Calculated results with some random noise added

Compound & Space group & Case & Functional & Three-dimensional migration energy [eV] \\
\hline
zinc-blende CdTe & F-43m & migration of the Al$_{Cd}$–V$_{Cd}$ pair, q = -1 & approximate HSE06 & 1.38 \\